This document contains no calculations or measurements, only machine-learned estimates of what each named method would give. Some random noise has been added.

We consider the Hf_i defect bound to the dopant-decorated vacancy TeV in Ge (Fd-3m), for which the estimated HSE06 interstitial trapping energy (energy before capture minus energy after, neutral charge states throughout) is about 2.9 eV.
The pairwise binding energy obtained with estimated HSE06 for a substitutional Cd atom and vanadium on a host lattice site on neighbouring sites in silicon (remark: all defects neutral) is 1.2 eV.
The estimated HSE06 functional places the interstitial trapping energy (energy before capture minus energy after, neutral charge states throughout) for F at an interstitial site added to the NV cluster in Ge (Fd-3m) at 1.8 eV.
Note that the estimated HSE06 total binding energy for the MgAl2V cluster in Si (Fd-3m) (remark: all defects neutral) is 4.22 eV.
If you need the pair binding energy (energy of the isolated neutral defects minus that of the neutral pair) for substitutional Nb on the Ge site immediately neighbouring the Li_i defect in Ge, estimated HSE06 gives 0.6 eV.
The predicted pair binding energy for a defect pair in Ge with La on the Ge sublattice next to an extra O atom between lattice sites (remark: all defects neutral), using estimated HSE06, is 1.7 eV.
We consider germanium with F occupying one Ge site sitting right next to one Cr atom in an interstitial position (remark: all defects neutral), for which the estimated HSE06 binding energy is 2.2 eV.
The short answer is that the estimated HSE06 neutral-pair binding energy (positive when the pair is more stable than its separate neutral parts) for a complex of Cd on the Si sublattice and the Cl interstitial at nearest-neighbour separation in silicon is 1.46 eV.
The binding energy (neutral pair relative to its separate neutral parts, positive if bound) for one Cr atom in an interstitial position with the N interstitial as its nearest neighbour in silicon, according to estimated HSE06, is 1.56 eV.
The estimated HSE06 number for the neutral-pair binding energy of interstitial Al adjacent to one Se atom in place of a host Si atom in SiGe, ordered as zinc blende (the real alloy is random) is 1.8 eV.
Applied to a complex of Li at a site normally held by Ge and substitutional Fe on the Ge site at nearest-neighbour separation in SiGe, ordered as zinc blende (the real alloy is random), estimated HSE06 gives the binding energy (separated minus paired, all defects neutral) as 1.2 eV.
Q: What is the estimated HSE06 pair binding strength (energy by which the neutral pair lies below its separate neutral constituents) for the 1NN complex of Ba on a host lattice site with the Cr_i defect in Ge (Fd-3m)? A: about 2.11 eV.
At the estimated HSE06 level, the neutral complex binding energy for the 1NN complex of the Mg-on-Si substitution with one C atom in place of a host Si atom in SiGe (F-43m) is 0.15 eV.
